Estimates, from a fitted model

compound | ML-estimated Debye temperature [kelvins]
Bi$_{2}$NbO$_{5}$, 300
Mg$_{4}$Ni$_{7}$C$_{6}$, 430
YSbSe, 270
TaCu$_{2}$Sn, 240
LaS$_{3}$, 280
DyNi2Os2C, 310
InAgMo$_{3}$O$_{11}$, 300
NbCl, 230
Co0.92Ga0.08 (P63/mmc), 440
YSiN, 500
BaAg$_{2}$SnS$_{2}$Se$_{2}$, 170
BaCa$_{2}$V$_{2}$O$_{8}$, 400
Pt6Co6C (Fd-3m), 310
Ca$_{2}$MnZn$_{2}$As$_{2}$O$_{2}$, 270
NiSc3, 290
Sr$_{2}$Cr$_{2}$Sb$_{2}$OF$_{2}$, 250